Surrogate-model predictions for materials that may not exist (not first-principles results).

ML-r2SCAN+rVV10 with HSE06 band edges run on P21/c TaON(111) on P-3m1 MgCl2(0001) finished: valence offset (film less substrate) = 1.81 eV
ML-r2SCAN+rVV10 with HSE06 band edges run on I4/mmm Bi2O2Se(101) on F-43m CdTe(110) finished: valence offset (film less substrate) = -0.43 eV